Estimated by a model fitted to DFT

compound, space group, case, theory, diffusion barrier [eV]
HfO2, P21/c, "+1 state of Al atom at an interstitial site, monoclinic", ML-predicted HSE06, 2.63